# Output of a DFT surrogate for materials that may not exist

ML-r²SCAN+rVV10 predicts that niobium dicarbide [P6/mmm] has a bulk modulus K of 316 GPa.

ML-r²SCAN+rVV10 predicts that MgCu$_2$La$_2$ [R$\bar{3}$] has a bulk modulus K of 50.8 GPa.

ML-r²SCAN predicts that C14H11N3O2 [P-1] has a bulk modulus K of 12.2 GPa.

ML-r²SCAN gives Fe$_3$HoB$_2$ [P6/mmm] a bulk modulus K of 169 GPa.